Task: estimate the ML-r²SCAN+rVV10 with HSE06 band edges result for orthorhombic RuGa<sub>2</sub>(010) covered by CsCl-type HoRh(110) (remark: this method failed a lab check; 4f levels left out).
Answer: electron barrier 0.81 eV